Neural-network predictions for possibly hypothetical materials:

Compound	Space group	Functional	Electron effective mass m* [mₑ]
BaZn2Hf2O7	I4/mmm	ML-r²SCAN	0.44
LiDy2ErS3O10	P-1	ML-r²SCAN	2.65
SbNF₂	P2₁2₁2, No. 18	ML-r²SCAN+rVV10	0.65
RbCs₁₂Br₁₄F	Im3̄, No. 204	ML-r²SCAN+rVV10	0.69
ScTaV2O6	R3	ML-r²SCAN+U	4.9
W₂Zn₃O₉	P2₁/m, No. 11	ML-r²SCAN	2.53
GaCuIrTa	F4̄3m, No. 216	ML-r²SCAN, over all directions	0.62
MoScYO₆	P3̄1c, No. 163	ML-r²SCAN	2.38
Cu₂La₂O₅	C2/m, No. 12	ML-r²SCAN	3.4
Li2TlSb	Fm-3m	ML-r²SCAN+rVV10	0.148
SrCr₃O₁₃P₃	P2₁/m, No. 11	ML-r²SCAN+U	4.1
CuTiP₂O₈	C222₁, No. 20	ML-r²SCAN	10.8
Rb2Na2O2Se6	C2/m	ML-r²SCAN+rVV10	0.50
Sr3TiV2Sn2O13	Pmm2	ML-r²SCAN+U	3.7
InNiRbH₆	P312, No. 149	ML-r²SCAN+U+rVV10	0.69
U₂CeK₃O₉	P3m1, No. 156	ML-r²SCAN+U	17.6
TlKRb₂H₄	P2/m, No. 10	ML-r²SCAN+rVV10	0.50
MnScInCl6	P312	ML-r²SCAN+U+rVV10	4.3
BaAs	C2/m, No. 12	ML-r²SCAN+rVV10	0.49
Ba₄KCsO₅	P2/m, No. 10	ML-r²SCAN+rVV10	0.65
NbScMn₂O₆	R3, No. 146	ML-r²SCAN+U	3.7
CoSc₁₂Lu₃O₂₄	P2₁, No. 4	ML-r²SCAN	21.7
Tl₂Mn(H₂P₂O₇)₂·2H₂O	P1̄, No. 2	ML-r²SCAN+U	1.07
YB₃S₆	P1, No. 1	ML-r²SCAN	1.04